Properties predicted by machine learning for materials that may not exist.

ML-HSE06 with spin–orbit coupling run on junction between Al₀.₂₅Ga₀.₇₅As₀.₀₆₂₅Sb₀.₉₃₇₅ and In₀.₈₇₅Ga₀.₁₂₅As₀.₆₈₇₅P₀.₃₁₂₅, (001) orientation, at the in-plane lattice constant of InP (remark: this method failed a lab check) finished: valence band discontinuity ΔE_v (positive if higher in Al₀.₂₅Ga₀.₇₅As₀.₀₆₂₅Sb₀.₉₃₇₅) = 0.8 eV
ML-HSE06 with spin–orbit coupling run on junction between Hg₀.₅Cd₀.₅S and In₀.₂₅Al₀.₇₅As₀.₃₁₂₅Sb₀.₆₈₇₅, (001) orientation, at the in-plane lattice constant of InAs (remark: this method failed a lab check) finished: valence band discontinuity ΔE_v (positive if higher in Hg₀.₅Cd₀.₅S) = -1.0 eV
ML-HSE06 with spin–orbit coupling run on junction between Al₀.₀₆₂₅Ga₀.₉₃₇₅As₀.₅Sb₀.₅ and In₀.₈₇₅Ga₀.₁₂₅P, (110) orientation, at the in-plane lattice constant of Ge (remark: this method failed a lab check) finished: valence band discontinuity ΔE_v (positive if higher in Al₀.₀₆₂₅Ga₀.₉₃₇₅As₀.₅Sb₀.₅) = 0.9 eV
ML-HSE06 with spin–orbit coupling run on junction between In₀.₉₃₇₅Al₀.₀₆₂₅As₀.₈₇₅Sb₀.₁₂₅ and InAs₀.₇₅P₀.₂₅, (001) orientation, at the in-plane lattice constant of GaSb (remark: this method failed a lab check) finished: valence band discontinuity ΔE_v (positive if higher in In₀.₉₃₇₅Al₀.₀₆₂₅As₀.₈₇₅Sb₀.₁₂₅) = 0.2 eV
ML-HSE06 with spin–orbit coupling run on junction between Zn₀.₂₅Cd₀.₇₅Se and ZnS₀.₃₇₅Se₀.₆₂₅, (001) orientation, at the in-plane lattice constant of Ge₀.₉Sn₀.₁ (remark: this method failed a lab check) finished: valence band discontinuity ΔE_v (positive if higher in Zn₀.₂₅Cd₀.₇₅Se) = 0.1 eV
ML-HSE06 with spin–orbit coupling run on junction between Si₀.₅₉₃₇₅Ge₀.₂₈₁₂₅Sn₀.₁₂₅ and InAs, (001) orientation, at the in-plane lattice constant of Si₀.₇₅Ge₀.₂₅ (remark: this method failed a lab check) finished: valence band discontinuity ΔE_v (positive if higher in Si₀.₅₉₃₇₅Ge₀.₂₈₁₂₅Sn₀.₁₂₅) = -0.1 eV
ML-HSE06 with spin–orbit coupling run on junction between In₀.₈₁₂₅Ga₀.₁₈₇₅As and AlAs₀.₃₁₂₅Sb₀.₆₈₇₅, (001) orientation, at the in-plane lattice constant of GaSb (remark: this method failed a lab check) finished: valence band discontinuity ΔE_v (positive if higher in In₀.₈₁₂₅Ga₀.₁₈₇₅As) = 0.0 eV
ML-HSE06 with spin–orbit coupling run on junction between Al₀.₁₈₇₅Ga₀.₈₁₂₅N and In₀.₁₈₇₅Al₀.₈₁₂₅N, (10−10) orientation, at the in-plane lattice constant of AlN (remark: this method failed a lab check) finished: valence band discontinuity ΔE_v (positive if higher in Al₀.₁₈₇₅Ga₀.₈₁₂₅N) = 0.2 eV
ML-HSE06 with spin–orbit coupling run on junction between In₀.₃₁₂₅Ga₀.₆₈₇₅As₀.₇₅P₀.₂₅ and Al₀.₆₈₇₅Ga₀.₃₁₂₅As, (110) orientation, at the in-plane lattice constant of InAs (remark: this method failed a lab check) finished: valence band discontinuity ΔE_v (positive if higher in In₀.₃₁₂₅Ga₀.₆₈₇₅As₀.₇₅P₀.₂₅) = 0.2 eV
ML-HSE06 with spin–orbit coupling run on junction between GaAs and In₀.₀₆₂₅Al₀.₉₃₇₅As₀.₆₂₅P₀.₃₇₅, (001) orientation, at the in-plane lattice constant of GaP (remark: this method failed a lab check) finished: valence band discontinuity ΔE_v (positive if higher in GaAs) = 0.8 eV
ML-HSE06 with spin–orbit coupling run on junction between GaAs₀.₇₅Sb₀.₂₅ and Al₀.₅₆₂₅Ga₀.₄₃₇₅As, (001) orientation, at the in-plane lattice constant of GaAs (remark: this method failed a lab check) finished: valence band discontinuity ΔE_v (positive if higher in GaAs₀.₇₅Sb₀.₂₅) = 0.7 eV
ML-HSE06 with spin–orbit coupling run on junction between Ge and Si₀.₅₉₃₇₅Ge₀.₄₀₆₂₅, (110) orientation, at the in-plane lattice constant of GaAs (remark: this method failed a lab check) finished: valence band discontinuity ΔE_v (positive if higher in Ge) = 0.4 eV
ML-HSE06 with spin–orbit coupling run on junction between In₀.₅₆₂₅Ga₀.₄₃₇₅As and Al₀.₀₆₂₅Ga₀.₉₃₇₅As, (001) orientation, at the in-plane lattice constant of GaAs (remark: this method failed a lab check) finished: valence band discontinuity ΔE_v (positive if higher in In₀.₅₆₂₅Ga₀.₄₃₇₅As) = 0.2 eV
ML-HSE06 with spin–orbit coupling run on junction between Si₀.₁₅₆₂₅Ge₀.₈₄₃₇₅ and Si₀.₉₆₈₇₅Sn₀.₀₃₁₂₅, (001) orientation, at the in-plane lattice constant of Si₀.₇₁₈₇₅Ge₀.₂₈₁₂₅ (remark: this method failed a lab check) finished: valence band discontinuity ΔE_v (positive if higher in Si₀.₁₅₆₂₅Ge₀.₈₄₃₇₅) = 0.7 eV
ML-HSE06 with spin–orbit coupling run on junction between In₀.₁₈₇₅Ga₀.₈₁₂₅Sb and In₀.₃₁₂₅Ga₀.₆₈₇₅As₀.₂₅Sb₀.₇₅, (001) orientation, at the in-plane lattice constant of GaSb (remark: this method failed a lab check) finished: valence band discontinuity ΔE_v (positive if higher in In₀.₁₈₇₅Ga₀.₈₁₂₅Sb) = 0.1 eV
ML-HSE06 with spin–orbit coupling run on Cd0.1875Mg0.8125S/Si on Si0.59375Ge0.40625(110) (remark: this method failed a lab check) finished: valence band discontinuity ΔE_v (positive if higher in Cd₀.₁₈₇₅Mg₀.₈₁₂₅S) = -2.0 eV
ML-HSE06 with spin–orbit coupling run on junction between In₀.₄₃₇₅Ga₀.₅₆₂₅As₀.₆₂₅P₀.₃₇₅ and In₀.₆₂₅Al₀.₃₇₅As, (110) orientation, at the in-plane lattice constant of Ga₀.₈₁₂₅Al₀.₁₈₇₅Sb (remark: this method failed a lab check) finished: valence band discontinuity ΔE_v (positive if higher in In₀.₄₃₇₅Ga₀.₅₆₂₅As₀.₆₂₅P₀.₃₇₅) = 0.2 eV
ML-HSE06 with spin–orbit coupling run on AlAs0.375P0.625/In0.0625Al0.9375P on Al0.375Ga0.625P(001) (remark: this method failed a lab check) finished: valence band discontinuity ΔE_v (positive if higher in AlAs₀.₃₇₅P₀.₆₂₅) = 0.2 eV
ML-HSE06 with spin–orbit coupling run on junction between GaAs₀.₀₆₂₅Sb₀.₉₃₇₅ and In₀.₄₃₇₅Ga₀.₅₆₂₅As, (001) orientation, at the in-plane lattice constant of In₀.₈₇₅Al₀.₁₂₅P (remark: this method failed a lab check) finished: valence band discontinuity ΔE_v (positive if higher in GaAs₀.₀₆₂₅Sb₀.₉₃₇₅) = 0.9 eV
ML-HSE06 with spin–orbit coupling run on In0.875Ga0.125As/In0.6875Al0.3125As on GaSb(001) (remark: this method failed a lab check) finished: valence band discontinuity ΔE_v (positive if higher in In₀.₈₇₅Ga₀.₁₂₅As) = 0.1 eV
ML-HSE06 with spin–orbit coupling run on junction between AlP₀.₄₃₇₅Sb₀.₅₆₂₅ and Cd₀.₇₅Mg₀.₂₅S₀.₆₈₇₅Se₀.₃₁₂₅, (001) orientation, at the in-plane lattice constant of In₀.₇₇Ga₀.₂₃As (remark: this method failed a lab check) finished: valence band discontinuity ΔE_v (positive if higher in AlP₀.₄₃₇₅Sb₀.₅₆₂₅) = 1.4 eV
ML-HSE06 with spin–orbit coupling run on In0.25Al0.75N/In0.1875Al0.5Ga0.3125N on GaN(0001) (remark: this method failed a lab check) finished: valence band discontinuity ΔE_v (positive if higher in In₀.₂₅Al₀.₇₅N) = -0.1 eV
ML-HSE06 with spin–orbit coupling run on Al0.0625Ga0.9375P0.6875Sb0.3125/In0.75Ga0.25As0.0625P0.9375 on GaAs(001) (remark: this method failed a lab check) finished: valence band discontinuity ΔE_v (positive if higher in Al₀.₀₆₂₅Ga₀.₉₃₇₅P₀.₆₈₇₅Sb₀.₃₁₂₅) = 0.5 eV
ML-HSE06 with spin–orbit coupling run on junction between Si₀.₇₈₁₂₅Ge₀.₂₁₈₇₅ and Ge, (110) orientation, at the in-plane lattice constant of Si₀.₇₅Ge₀.₂₅ (remark: this method failed a lab check) finished: valence band discontinuity ΔE_v (positive if higher in Si₀.₇₈₁₂₅Ge₀.₂₁₈₇₅) = -0.8 eV
ML-HSE06 with spin–orbit coupling run on junction between InAs₀.₀₆₂₅P₀.₉₃₇₅ and InAs₀.₅₆₂₅P₀.₄₃₇₅, (001) orientation, at the in-plane lattice constant of In₀.₅Ga₀.₅As (remark: this method failed a lab check) finished: valence band discontinuity ΔE_v (positive if higher in InAs₀.₀₆₂₅P₀.₉₃₇₅) = -0.3 eV
ML-HSE06 with spin–orbit coupling run on InAs0.625P0.375/Zn0.6875Mg0.3125S0.5Te0.5 on InP(001) (remark: this method failed a lab check) finished: valence band discontinuity ΔE_v (positive if higher in InAs₀.₆₂₅P₀.₃₇₅) = 0.6 eV
ML-HSE06 with spin–orbit coupling run on junction between InP and GaAs₀.₅₆₂₅P₀.₄₃₇₅, (001) orientation, at the in-plane lattice constant of Al₀.₈₁₂₅Ga₀.₁₈₇₅As (remark: this method failed a lab check) finished: valence band discontinuity ΔE_v (positive if higher in InP) = -0.2 eV
ML-HSE06 with spin–orbit coupling run on junction between In₀.₅Ga₀.₅As₀.₅Sb₀.₅ and GaAs₀.₁₈₇₅Sb₀.₈₁₂₅, (110) orientation, at the in-plane lattice constant of InP (remark: this method failed a lab check) finished: valence band discontinuity ΔE_v (positive if higher in In₀.₅Ga₀.₅As₀.₅Sb₀.₅) = -0.1 eV
ML-HSE06 with spin–orbit coupling run on junction between In₀.₁₂₅Al₀.₂₅Ga₀.₆₂₅As₀.₂₅P₀.₂₅Sb₀.₅ and In₀.₆₂₅Al₀.₃₇₅As, (110) orientation, at the in-plane lattice constant of InP (remark: this method failed a lab check) finished: valence band discontinuity ΔE_v (positive if higher in In₀.₁₂₅Al₀.₂₅Ga₀.₆₂₅As₀.₂₅P₀.₂₅Sb₀.₅) = 0.4 eV
ML-HSE06 with spin–orbit coupling run on InAs/In0.8125Ga0.1875As on InP(001) (remark: this method failed a lab check) finished: valence band discontinuity ΔE_v (positive if higher in InAs) = 0.1 eV
ML-HSE06 with spin–orbit coupling run on InAs0.4375P0.5625/In0.875Al0.125P on In0.8125Al0.1875As(001) (remark: this method failed a lab check) finished: valence band discontinuity ΔE_v (positive if higher in InAs₀.₄₃₇₅P₀.₅₆₂₅) = 0.1 eV
ML-HSE06 with spin–orbit coupling run on junction between In₀.₂₅Al₀.₅₆₂₅Ga₀.₁₈₇₅As₀.₃₁₂₅Sb₀.₆₈₇₅ and In₀.₁₈₇₅Al₀.₂₅Ga₀.₅₆₂₅As₀.₃₁₂₅Sb₀.₆₈₇₅, (001) orientation, at the in-plane lattice constant of In₀.₇₇Ga₀.₂₃P (remark: this method failed a lab check) finished: valence band discontinuity ΔE_v (positive if higher in In₀.₂₅Al₀.₅₆₂₅Ga₀.₁₈₇₅As₀.₃₁₂₅Sb₀.₆₈₇₅) = -0.1 eV